Estimates only: a machine-learned model predicted what each named method would give, and no value below is a calculation or measurement. Some random noise has been added.

The ML-estimated r2SCAN value of the relaxed separation work (lower of the values for leaving the impurity on the film or on the substrate) for the Ce (111)/MoB (110) (α-MoB structure) junction incorporating an amount of Zr equivalent to 0.88 ML (remark: not checked against measurements) is 2.3 J/m^2.
Result for the interface between Ni (001) and TiO2 (110) (rutile structure) containing N at an areal density of 6.5 nm^-2 (remark: not checked against measurements), ML-estimated r2SCAN level, work of separation (relaxed separated slabs minus the joined interface, per unit area, with the impurity on its preferred side): about 0.2 J/m^2.
ML-estimated r2SCAN+rVV10 | CoAl (110) on Ta-terminated TaN (10-11) (tungsten carbide structure) with Cl impurities at 1.2e15 cm⁻² between them (remark: this method has passed no lab check, and failed one on pairs that react) | work of separation (relaxed, with the impurity staying on whichever surface gives the lower energy) | about 1.51 J/m^2
ML-estimated r2SCAN puts the film-substrate work of separation (including relaxation, with the impurity remaining on the surface where it is more stable) for the Cd (0001)/RhSi (001) (FeSi structure) junction incorporating 1.4e15 atoms/cm² of B (remark: not checked against measurements) at about 0.50 J/m^2.
Note on Ca (001) in contact with WC-terminated W2C (110) (ζ-Fe2N structure) across an interface containing F at 1.75 monolayer coverage (remark: this method has passed no lab check, and failed one on pairs that react): work of separation after relaxation with ML-estimated r2SCAN+rVV10 is 2.9 J/m^2.
At the ML-estimated r2SCAN level, the relaxed adhesion energy (work per area to split the interface, minimized over which surface keeps the impurity) for the Sn (100)/PtSi (210) (MnP structure) interface with 3/4 ML of Al (remark: not checked against measurements) is 1.2 J/m^2.
The relaxed work of separation (impurity left on the energetically preferred surface) that ML-estimated r2SCAN+rVV10 assigns to an interface holding 1.2e15 atoms/cm² of S between Rh (001) and PdCoO2 (01-12) (delafossite structure) (remark: this method has passed no lab check, and failed one on pairs that react) is 0.8 J/m^2.
The predicted relaxed work of adhesion for the Rh (001)-on-Ga2O3 (100) (β-gallia structure) interface carrying Cl at 7.1 atoms per nm² (remark: not checked against measurements), using ML-estimated r2SCAN, is about 0.05 J/m^2.
Using ML-estimated r2SCAN, we find that the interfacial work of separation (both surfaces relaxed, impurity retained by the one that binds it more strongly) for the Au (001)-on-CaMoO4 (001) (scheelite structure) interface carrying B at 1.08 monolayer coverage (remark: not checked against measurements) is 0.5 J/m^2.
Using ML-estimated r2SCAN+rVV10, we find that the relaxed separation work for the Pt (111)/Al2O3 (11-20) (corundum structure) boundary decorated with 0.55 ML of Cl (remark: this method failed a lab check: a work of adhesion's change between two substrates) is 0.3 J/m^2.
With the ML-estimated r2SCAN functional, the work of separation (relaxed separated slabs minus the joined interface, per unit area, with the impurity on its preferred side) for In (101) bonded to VB (111) (CrB structure) with B impurities at 1.4e15 cm⁻² in between (remark: not checked against measurements) works out to 1.0 J/m^2.
For the Ir (111)/Sr2TiO4 (001) (K2NiF4 structure) junction incorporating 1.0e15 Al atoms per square centimetre (remark: this method failed a lab check: a work of adhesion's change between two substrates), we find the ML-estimated r2SCAN+rVV10 work of separation to be 1.53 J/m^2.
If ML-estimated r2SCAN is used for an overlayer of Ag (001) on CdF2 (111) (fluorite structure) with N impurities at 1.1e15 cm⁻² at the buried interface (remark: not checked against measurements), the resulting work of adhesion (energy per area to part the interface into relaxed surfaces, leaving the impurity where the energy is lower) is 0.3 J/m^2.
With exchange and correlation described by ML-estimated r2SCAN, the relaxed separation work for a film of Pb (111) on RuB2 (110) (ruthenium diboride structure) with 2.7 atoms/nm² of Cl at the interface (remark: not checked against measurements) is about 0.4 J/m^2.
Our ML-estimated r2SCAN estimate of the relaxed separation work (lower of the values for leaving the impurity on the film or on the substrate) for SiO2 (101) (α-cristobalite structure) covered first with 6.1 atoms of C per square nanometre and then with Ru (0001) (remark: not checked against measurements) is 0.3 J/m^2.
ML-estimated r2SCAN+rVV10 | the Ru (0001)/RuO2 (101) (rutile structure) boundary decorated with a sheet density of 9.3e14 Si atoms per cm² (remark: this method has passed no lab check, and failed one on pairs that react) | work of separation | about 3.3 J/m^2
